Estimated by a model fitted to DFT

Formula, Theory, Remark, Work of separation per unit area [J/m^2]
film of NiGe(101) on SiSe2(010), estimated r2SCAN+rVV10, this method failed a lab check: work of separation, 0.54